Surrogate-model predictions

Q: What does ML-HSE06 give for a nearest-neighbor pair of a vacant Hf site and substitutional N on the O sublattice in monoclinic HfO2 (space group P21/c) (remark: shallow levels aren't counted)?
A: The -3/-5 level, VBM-referenced is 3.26 eV.